Machine-learning estimates, not calculations

When a complex of interstitial Cu and interstitial Mn in HfZrO4 [Pc, no. 7] (an ordered alloy) is calculated with surrogate HSE06 (remark: shallow levels aren't counted), the transition level above valence band (+4/+3) is 2.06 eV.
When a complex of an O vacancy and interstitial vanadium in bixbyite In2O3 is calculated with ML-HSE06 (remark: shallow levels aren't counted), the transition level above valence band (+5/+4) is 1.41 eV.
When a complex of a Mg dopant on a W site and interstitial Fe in 2H-WSe2 is calculated with ML-estimated HSE06, the binding energy (positive if they attract) (Mg_W(-3) + Fe_i(+1) → Mg_W–Fe_i(-2)) is 1.72 eV.
When N migration by the interstitial mechanism in CdTe [F-43m] (zinc-blende, charge -1) is calculated with ML-predicted HSE06, the migration barrier is 1.05 eV.
We ran estimated HSE06 on C on O's site next to a vacancy of Zr in monoclinic ZrO2 [P21/c] and found that its binding energy (positive if they attract) (Fermi level at the host's own trapped hole's level) is 2.64 eV.
When a complex of a Bi dopant on a Si site and a Ge dopant on a C site in 4H-SiC is calculated with ML-predicted HSE06 (remark: shallow levels aren't counted), the transition level above valence band (+2/+1) is 0 eV.
When a complex of a Be dopant on a Si site and a S dopant on an O site in α-quartz SiO2 [P3221, no. 154] is calculated with ML-estimated HSE06 (remark: shallow levels aren't counted), the transition level above valence band (+2/+1) is 1.48 eV.
We ran estimated HSE06 on a complex of a Mn dopant on an Al site and a Ni dopant on an Al site in corundum (Al2O3) (remark: shallow levels aren't counted) and found that its transition level above valence band (+2/+1) is 0.66 eV.
When Fe on Al's site next to Y on Al's site in wurtzite AlN [P63mc] is calculated with ML-predicted HSE06 (remark: shallow levels aren't counted), the transition level below conduction band (0/-1) is 2.28 eV.
When a complex of a Sn dopant on a Hf site and interstitial Ni in monoclinic HfO2 [P21/c, no. 14] is calculated with ML-HSE06 (remark: shallow levels aren't counted), the transition level above valence band (+2/+1) is 2.23 eV.
When V_C-mediated Pt_C diffusion in diamond-cubic C (net charge 0) is calculated with ML-estimated r²SCAN, the migration barrier is 8.53 eV.
We ran ML-predicted r²SCAN on diffusion of interstitial Y in rhombohedral LiTaO3 (triply positive) and found that its migration barrier is 2.58 eV.